Surrogate-model predictions

| Crystal | Case | Functional | Result |
|---|---|---|---|
| AlN | substitutional Na impurity at the Al site paired with a Ni interstitial defect | ML-predicted HSE | E_bind (positive means attraction) for (Na_Al–Ni_i)^{0} formed from Na_Al^{-1} + Ni_i^{+1} 2.54 eV |
| monoclinic Ga2O3 | substitutional In impurity at the Ga site paired with a substitutional La impurity at the Ga site | estimated HSE | E_bind (positive means attraction) for Fermi energy at mid-gap -0.01 eV |